Approximate values from a learned model for real and hypothetical materials:

non-crystalline Si-Mg-O-N (cation ratio Si:Mg = 87:13, N/(N+O) = 0.5); ML-r2SCAN+rVV10 (remark: a learned potential made the glass); mass per unit volume 2.79 g/cc
a-Fe–Hf–Si–B (68 at.% Fe, 11 at.% Hf, 8 at.% Si and 13 at.% B); ML-r2SCAN meta-GGA (remark: a learned potential made the glass); mass per unit volume 8.46 g/cc
amorphous Al50Hf35Y15 oxide; ML-r2SCAN+rVV10 (remark: a learned potential made the glass); mass per unit volume 6.09 g/cc
non-crystalline Hf-Al-Y-O-N (cation ratio Hf:Al:Y = 65:27:8, N/(N+O) = 0.37); ML-r2SCAN+rVV10 (remark: a learned potential made the glass); mass per unit volume 8.09 g/cc
amorphous Zr33Ta30La27Hf10 oxide; ML-r2SCAN+rVV10 (remark: a learned potential made the glass); mass per unit volume 6.92 g/cc
amorphous Hf52Ti30Mg18 oxynitride with 79% N; ML-r2SCAN+rVV10 (remark: a learned potential made the glass); mass per unit volume 7.50 g/cc
non-crystalline Ge–Sb–Te (28 at.% Ge, 17 at.% Sb and 55 at.% Te); ML-r2SCAN+rVV10 (remark: a learned potential made the glass); mass per unit volume 5.67 g/cc
non-crystalline Y–Te–Se (51 at.% Y, 6 at.% Te and 43 at.% Se); ML-r2SCAN+rVV10 (remark: a learned potential made the glass); mass per unit volume 5.24 g/cc
non-crystalline Nb0.5Ta0.35W0.15Ox; ML-r2SCAN+rVV10 (remark: a learned potential made the glass); mass per unit volume 5.32 g/cc
amorphous Bi42Al30Pb28 oxide; ML-r2SCAN+rVV10 (remark: a learned potential made the glass); mass per unit volume 7.20 g/cc
non-crystalline Si-Hf-B-O-N (cation ratio Si:Hf:B = 71:20:9, N/(N+O) = 0.52); ML-r2SCAN+rVV10 (remark: a learned potential made the glass); mass per unit volume 4.18 g/cc
amorphous Ni74Si23B3 oxide; ML-r2SCAN+rVV10 (remark: a learned potential made the glass); mass per unit volume 4.44 g/cc
amorphous Sn72Ta20Zn8 oxide; ML-r2SCAN+rVV10 (remark: a learned potential made the glass); mass per unit volume 6.86 g/cc
non-crystalline Zr0.53Al0.31Si0.16Ox; ML-r2SCAN+rVV10 (remark: a learned potential made the glass); mass per unit volume 4.36 g/cc
amorphous Ge20Ta53S27; ML-r2SCAN+rVV10 (remark: a learned potential made the glass); mass per unit volume 11.41 g/cc
non-crystalline Hf0.59Ta0.28Al0.13Ox; ML-r2SCAN+rVV10 (remark: a learned potential made the glass); mass per unit volume 8.41 g/cc